Estimates for ideal, clean interfaces

Pb(001) on Al2O3(11−20) (corundum structure)
functional: ML-r2SCAN+rVV10
remark: this method failed a lab check: a work of adhesion's change between two substrates
work of separation W_sep: 0.47 J/m^2

CuScS₂(112̄0) with a CdCl₂(0001) overlayer
functional: ML-r2SCAN+rVV10
work of separation W_sep: 0.31 J/m^2

Pb(111) on OsO2(101) (rutile structure)
functional: ML-r2SCAN+rVV10
remark: this method has passed no lab check, and failed one on pairs that react
work of separation W_sep: 1.11 J/m^2

P213 RhSi(110) on Cmc21 Sr2Nb2O7(010)
functional: ML-r2SCAN+rVV10
remark: this method failed a lab check: work of separation
work of separation W_sep: 0.71 J/m^2

NiB(010) with a Co₂FeAl(110) overlayer
functional: ML-r2SCAN+rVV10
work of separation W_sep: 3.78 J/m^2

Mg₃Nb₆O₁₁(0001) with a Cu₂O(111) overlayer
functional: ML-r2SCAN+rVV10
work of separation W_sep: 1.58 J/m^2

Ni(111) on Ti2N(111) (anti-rutile structure)
functional: ML-r2SCAN+rVV10
remark: this method has passed no lab check, and failed one on pairs that react
work of separation W_sep: 3.71 J/m^2

InTe(100) with an YNi₂(100) overlayer
functional: ML-r2SCAN+rVV10
work of separation W_sep: 2.15 J/m^2

Fm-3m Co(111) on P63/mmc Zr(0001)
functional: ML-r2SCAN+rVV10
work of separation W_sep: 4.45 J/m^2

R-3m Cs2O(0001) on R-3m RbSmS2(0001)
functional: ML-r2SCAN+rVV10
work of separation W_sep: 0.4 J/m^2

HfB₂(112̄0) with a Ta₂C(011̄1) overlayer
functional: ML-r2SCAN+rVV10
work of separation W_sep: 4.39 J/m^2

Zn(0001) bonded to ThO₂(110)
functional: ML-r2SCAN+rVV10
remark: this method failed a lab check: a work of adhesion's change between two substrates
work of separation W_sep: 0.83 J/m^2

ZrCl₂(0001) with a VTc(110) overlayer
functional: ML-r2SCAN+rVV10
remark: this method failed a lab check: work of separation
work of separation W_sep: 0.32 J/m^2

hexagonal NbN(101̄0) with a Tm(0001) overlayer
functional: ML-r2SCAN+rVV10
work of separation W_sep: 3.81 J/m^2

Im-3m Mo(100) on Fm-3m LaSe(100)
functional: ML-r2SCAN+rVV10
work of separation W_sep: 2.19 J/m^2

P63/mmc Sr(10-11) on P-6m2 NbN(10-10)
functional: ML-r2SCAN+rVV10
work of separation W_sep: 2.14 J/m^2

NiSb(0001) with a V₃Sb(110) overlayer
functional: ML-r2SCAN+rVV10
work of separation W_sep: 4.73 J/m^2

MgH₂(110) with a CoPt(001) overlayer
functional: ML-r2SCAN+rVV10
remark: this method failed a lab check: work of separation
work of separation W_sep: 2.79 J/m^2

P6/mmm YSi2(10-11) on I4/m Ga2Te5(100)
functional: ML-r2SCAN+rVV10
remark: this method failed a lab check: work of separation
work of separation W_sep: 0.6 J/m^2

YbHg(110) with a Mo₂B(211) overlayer
functional: ML-r2SCAN+rVV10
work of separation W_sep: 2.72 J/m^2

Ir(111) on TaSi2(11−21) (C40 structure)
functional: ML-r2SCAN+rVV10
remark: this method has passed no lab check, and failed one on pairs that react
work of separation W_sep: 5.03 J/m^2

LiPb(101̄1) with a PrMg(100) overlayer
functional: ML-r2SCAN+rVV10
work of separation W_sep: 1.67 J/m^2

CuAl₂(110) with a ZrAl₃(001) overlayer
functional: ML-r2SCAN+rVV10
work of separation W_sep: 2.47 J/m^2

SmRh(111) with a WC(112̄0) overlayer
functional: ML-r2SCAN+rVV10
work of separation W_sep: 3.86 J/m^2